{"compound": "CeSbSe3", "space_group": "P21/m", "method": "ML-DD-RSH-CAM with spin-orbit coupling", "estimated VBM–CBM gap [eV]": 1.16}
{"compound": "CoF8Mn3", "space_group": "P4/n", "method": "ML-DFT-HSE06", "estimated VBM–CBM gap [eV]": 4.62}
{"compound": "Na2O3Zn2", "space_group": "P43212", "method": "ML-G0W0 with spin-orbit coupling", "estimated VBM–CBM gap [eV]": 3.55}
{"compound": "Ga3InSe4", "space_group": "Pnma", "method": "ML-DFT-HSE06", "estimated VBM–CBM gap [eV]": 1.87}
{"compound": "Al2H2Mo4N18W4Zn7", "space_group": "P-3m1", "method": "ML-DFT-HSE06", "estimated VBM–CBM gap [eV]": 0.88}
{"compound": "Zr9NbTl15S28", "space_group": "P4132", "method": "ML-DFT-HSE06", "estimated VBM–CBM gap [eV]": 1.55}
{"compound": "In3AsS6", "space_group": "P-3c1", "method": "ML-DFT-HSE06", "estimated VBM–CBM gap [eV]": 1.32}
{"compound": "Na4O28P8Pd3Pt3", "space_group": "P-1", "method": "ML-DFT-HSE06", "estimated VBM–CBM gap [eV]": 2.84}
{"compound": "Bi2In4S9", "space_group": "P212121", "method": "ML-GW (G₀W₀@r2SCAN)", "estimated VBM–CBM gap [eV]": 2.59}
{"compound": "CeCuRbSe3", "space_group": "Cmcm", "method": "ML-DFT-HSE06", "estimated VBM–CBM gap [eV]": 1.55}
{"compound": "Cs6Cu2F17Na2Tl", "space_group": "Pm-3m", "method": "ML-DFT-HSE06", "estimated VBM–CBM gap [eV]": 3.26}
{"compound": "N24P7SbZn16", "space_group": "Pm", "method": "ML-DFT-HSE06", "estimated VBM–CBM gap [eV]": 3.06}